Surrogate-model predictions

estimated r²SCAN+rVV10 run on fcc Au(100)/tetragonal Nb3Si(100) stack finished: ideal work of separation (W_sep) = 3.54 J/m2
estimated r²SCAN+rVV10 run on Pm-3n Nb3Te(100) on P63mc GaN(10-10) (remark: this method failed a lab check: work of separation) finished: ideal work of separation (W_sep) = 2.77 J/m2
estimated r²SCAN+rVV10 run on monoclinic TaAs2(20-1)/trigonal CaMg2As2(10-11) stack (remark: this method failed a lab check: work of separation) finished: ideal work of separation (W_sep) = 0.83 J/m2
estimated r²SCAN+rVV10 run on R3m InSe(0001) on Fm-3m CaS(100) finished: ideal work of separation (W_sep) = 0.27 J/m2